Task: estimate the ML-r²SCAN result for tetragonal calcium indium aluminum sulfide (CaInAlS₄) (I4̄, tetragonal).
Answer: rate of change of the band gap with pressure 62 meV/GPa

Task: estimate the ML-r²SCAN result for V2Co2GaSb (I-42d).
Answer: rate of change of the band gap with pressure 2 meV/GPa

Q: What does ML-r²SCAN+rVV10 give for K4MgP2 (R-3m)?
A: The rate of change of the band gap with pressure is 128 meV/GPa.

Q: What does ML-r²SCAN+U give for monoclinic barium iron fluoride (Ba₂FeF₆) (P2₁/c, monoclinic)?
A: The rate of change of the band gap with pressure is -5 meV/GPa.